GdW2O6 (Pnnm)
functional: ML-HSE06
predicted VBM–CBM gap: 0.79 eV

CaCrTeO6 (P-31c)
functional: ML-HSE06
predicted VBM–CBM gap: 2.71 eV

mercury(II) molybdate (C2/c)
functional: ML-DD-r2SCANH with spin-orbit coupling
predicted VBM–CBM gap: 4.05 eV

KCuThSe3 (R-3m)
functional: ML-HSE06
predicted VBM–CBM gap: 2.35 eV